Machine-learning estimates for real and hypothetical materials:

Calculations on orthorhombic AgNa2H3 [Cmce, #64] with ML-r2SCAN + spin-orbit coupling yield a k-linear spin-splitting coefficient of the valence band of 0.000 eV Å. Calculations on tetragonal Mg2Rb3F7 [I4/mmm, #139] with ML-r2SCAN + spin-orbit coupling yield a k-linear spin-splitting coefficient of the valence band of 0.000 eV Å. Calculations on monoclinic NaKRb2Br4 [P2/m, #10] with ML-r2SCAN + spin-orbit coupling yield a k-linear spin-splitting coefficient of the valence band of 0.000 eV Å. With ML-r2SCAN + spin-orbit coupling, we obtain for CdAl2O4 [Fd-3m] a k-linear spin-splitting coefficient of the valence band of 0.000 eV Å. With ML-r2SCAN + spin-orbit coupling, we obtain for monoclinic Si2TeS2 [Cc, #9] a k-linear spin-splitting coefficient of the valence band of 0.214 eV Å. With ML-r2SCAN + spin-orbit coupling, we obtain for trigonal GaZn2SbN4 [P3, #143] a k-linear spin-splitting coefficient of the valence band of 0.083 eV Å. With ML-r2SCAN + spin-orbit coupling, we obtain for SrAl2La2O7 [I4/mmm] a k-linear spin-splitting coefficient of the valence band of 0.000 eV Å. With ML-r2SCAN + spin-orbit coupling, we obtain for triclinic B27As25N2 [P1, #1] a k-linear spin-splitting coefficient of the valence band of 0.110 eV Å. With ML-r2SCAN + spin-orbit coupling, we obtain for monoclinic lanthanum silver oxysulfide [Pc, #7] a k-linear spin-splitting coefficient of the valence band of 0.103 eV Å. Calculations on monoclinic Sn2Rb2S5 [C2/m, #12] with ML-r2SCAN + spin-orbit coupling yield a k-linear spin-splitting coefficient of the valence band of 0.000 eV Å. Calculations on orthorhombic Ba5Se4S [Immm, #71] with ML-r2SCAN + spin-orbit coupling yield a k-linear spin-splitting coefficient of the valence band of 0.000 eV Å. With ML-r2SCAN + spin-orbit coupling, we obtain for trigonal MoY2Ba3O9 [P-3m1, #164] a k-linear spin-splitting coefficient of the valence band of 0.000 eV Å. Calculations on C10H12O14Al2 [P-1] with ML-r2SCAN + spin-orbit coupling yield a k-linear spin-splitting coefficient of the valence band of 0.000 eV Å. With ML-r2SCAN + spin-orbit coupling, we obtain for monoclinic YbYLa2O6 [P21/c, #14] a k-linear spin-splitting coefficient of the valence band of 0.000 eV Å. With ML-r2SCAN + spin-orbit coupling, we obtain for triclinic K4PoO4 [P-1, #2] a k-linear spin-splitting coefficient of the valence band of 0.000 eV Å. Calculations on monoclinic ZnRbKS2 [C2/c, #15] with ML-r2SCAN + spin-orbit coupling yield a k-linear spin-splitting coefficient of the valence band of 0.000 eV Å.